According to ML-r²SCANh, monoclinic CdGa4SiAg2Te6S2 (Cm) has an ε∞ of 8.
According to ML-r²SCAN, AgV3O8 (P21/c) has an ε∞ of 6.3.
According to ML-HSE, triclinic C2H7GdO8S (P-1) has an ε∞ of 2.6.
At the ML-r²SCAN level, monoclinic ErAgMo2O8 (P21) shows an ε∞ of 4.7.